rhombohedral Ti$_2$Ir$_3$Ga$_2$ (R-3m) by ML-DFT (r2SCAN) -> imaginary part of the relative permittivity at 633 nm 18.4